Estimated by a model fitted to DFT

- argutite (germanium(IV) oxide), complex formed by germanium-site magnesium and nitrogen in an interstitial position: ML-estimated HSE06 hybrid DFT Eb (positive means attraction) for neutral pair from neutral constituents 3.49 eV